Machine-learning estimates, not calculations

P63/mmc Dy(0001) on P63/mmc MnTe(0001)
functional: ML-predicted r2SCAN+rVV10
remark: this method failed a lab check: work of separation
interface separation energy: 1.7 J m⁻²